compound; symmetry; system; functional; remark; E(+1/0) - E_VBM [eV]
Au3DyO6; P-1, No. 2; Mn at the Dy position; ML-DFT-HSE06; "further charges may be stable; 4f levels left out"; 0.16
Na3InSb2; P2_1/c, No. 14; O at the Sb position; ML-r²SCAN with HSE06 band edges; further charges may be stable; 0.51
Ra3Ca4O7; Immm, No. 71; Er at the Ca position; ML-r²SCAN with HSE06 band edges; "further charges may be stable; 4f levels left out"; 3.78
RaSr2Mo3Se3S7; P2_1, No. 4; Se vacancy; ML-r²SCAN+rVV10 with HSE06 band edges; further charges may be stable; 0.77
Tl4TiO4; P21/c; F on O's site; ML-r²SCAN with HSE06 band edges; further charges may be stable; 2.26
NaVO2F2; P2_1, No. 4; Cl at the O position; ML-DD-RSH-CAM; further charges may be stable; 2.65
GaAlAs2; I-42d; interstitial As; ML-DFT-HSE06; further charges may be stable; 0.80
ZnS; F-43m, No. 216; Br at the S position; ML-r²SCAN with HSE06 band edges; further charges may be stable; 3.38
BaAgScS3; P2_1/m, No. 11; Gd at the Ag position; ML-DFT-HSE06; "further charges may be stable; 4f levels left out"; 1.65
AgInTeSe; Cc, No. 9; F at the Se position; ML-DFT-HSE06; further charges may be stable; 0.93
GaN; F-43m, No. 216; Se at the N position; ML-DFT-HSE06; further charges may be stable; 3.00
Be3BN3; R3m, No. 160; Li interstitial; ML-DD-RSH-CAM; further charges may be stable; 4.81
Mg3GeO5; Cmcm, No. 63; interstitial Ge; ML-r²SCAN with HSE06 band edges; further charges may be stable; 4.07
Zn2SnGeN4; Pmn21; Sn on Zn's site; ML-DFT-HSE06; further charges may be stable; 1.91
ScWN3; R3c, No. 161; H interstitial; ML-r²SCAN with HSE06 band edges; further charges may be stable; 2.48
Na2CoH5; P4/mmm, No. 123; H vacancy; ML-DFT-HSE06; further charges may be stable; 1.27
CaSc2S4; Pnma; Ni on Sc's site; ML-DD-RSH-CAM; further charges may be stable; 0.10
HfW2O8; C2/c, No. 15; H interstitial; ML-DFT-HSE06; further charges may be stable; 3.79
CaZr2TeO8; Cmmm; Al on Zr's site; ML-r²SCAN with HSE06 band edges; further charges may be stable; 1.08
ScVO4; I41/amd; Mo on V's site; ML-r²SCAN with HSE06 band edges; further charges may be stable; 3.72
Ca9InGaSnHgP10; I-4, No. 82; Ag at the P position; ML-DFT-HSE06; further charges may be stable; 0.63
Ba3Y2O6; I4/mmm; Mn on Y's site; ML-r²SCAN with HSE06 band edges; further charges may be stable; 1.65
Sn4Se9; C2/m, No. 12; interstitial Sn; ML-DFT-HSE06; further charges may be stable; 0.90
BaSc2S4; Fd-3m; Al on Ba's site; ML-DFT-HSE06; further charges may be stable; 2.54
BeF2; Cmc2_1, No. 36; F vacancy; ML-r²SCAN with HSE06 band edges; further charges may be stable; 7.15
Li2MgO2; P6_3/mmc, No. 194; Al at the Mg position; ML-DFT-HSE06; further charges may be stable; 5.26
ordered In0.5Al0.5P; P-4m2, No. 115; vanadium at the In position; ML-DFT-HSE06; further charges may be stable; 0.01
Mg4HfN4; C2/c; interstitial N; ML-r²SCAN with HSE06 band edges; further charges may be stable; 1.21
CdGeAs2; I-42d; interstitial H; ML-r²SCAN+rVV10 with HSE06 band edges; further charges may be stable; 0.49
BaBi2O4; C2/m, No. 12; La at the Ba position; ML-r²SCAN+rVV10 with HSE06 band edges; further charges may be stable; 3.69
AgAlS2; P-4m2, No. 115; Al-on-S antisite defect; ML-r²SCAN with HSE06 band edges; further charges may be stable; 1.39
SrGeTeO6; P312, No. 149; O vacancy; ML-DFT-HSE06; further charges may be stable; 2.41